Surrogate-model predictions

beta-Si3N4 (space group P63/m), Sn on Si's site next to Zr on Si's site / ML-predicted DFT-HSE06 / pair binding energy (positive = bound) for Sn_Si^{2-} + Zr_Si^{0} ⇌ (Sn_Si–Zr_Si)^{2-}: 0.48 eV
β-gallium(III) oxide (space group C2/m), Ba_Ga-Va_O pair / estimated DFT-HSE06 / pair binding energy (positive = bound) for Ba_Ga^{-} + Va_O^{0} ⇌ (Ba_Ga–Va_O)^{-}: 0.79 eV